A fitted model's guesses for real and hypothetical materials (not first-principles results)

Calculations on the Co host with O solute at T = 700 K with ML-r²SCAN yield a grain boundary segregation free energy of -1.01 eV.
Calculations on the Cu host with Tc solute at T = 900 K with ML-r²SCAN yield a grain boundary segregation free energy of -0.29 eV.
With ML-r²SCAN, we obtain for N in Al at 400 K a grain boundary segregation free energy of -0.41 eV.
With ML-r²SCAN, we obtain for Tl in an hcp Co matrix (T = 850 K) a grain boundary segregation free energy of -0.81 eV.
Calculations on the Mo host with Tl solute at T = 550 K with ML-r²SCAN yield a grain boundary segregation free energy of -1.37 eV.
With ML-r²SCAN, we obtain for Sr in hcp Co at 500 K a grain boundary segregation free energy of -1.88 eV.
Calculations on the Pt host with Mn solute at T = 550 K with ML-r²SCAN yield a grain boundary segregation free energy of 0.09 eV.
With ML-r²SCAN, we obtain for the Au host with Sc solute at T = 650 K a grain boundary segregation free energy of -0.15 eV.
Calculations on the Al host with V solute at T = 750 K with ML-r²SCAN yield a grain boundary segregation free energy of -0.22 eV.
With ML-r²SCAN, we obtain for the Co host with Tl solute at T = 400 K a grain boundary segregation free energy of -0.94 eV.
With ML-r²SCAN, we obtain for Sc in Mo at 600 K a grain boundary segregation free energy of -0.52 eV.
Calculations on Mn in Al at 450 K with ML-r²SCAN yield a grain boundary segregation free energy of -0.10 eV.
Calculations on the Al host with Na solute at T = 450 K with ML-r²SCAN yield a grain boundary segregation free energy of -0.84 eV.
Calculations on the Mo host with La solute at T = 750 K with ML-r²SCAN yield a grain boundary segregation free energy of -2.14 eV.
Calculations on V in hcp Co at 550 K with ML-r²SCAN yield a grain boundary segregation free energy of -0.16 eV.
With ML-r²SCAN, we obtain for the Ni host with Ge solute at T = 550 K a grain boundary segregation free energy of -0.38 eV.